Estimated by a model fitted to DFT

monoclinic HfO₂, Se(O)-Crᵢ complex
functional: surrogate DFT-HSE06
Eb (positive = bound) for Se(O)× + Crᵢ•• → (Se(O)-Crᵢ)••: 0.56 eV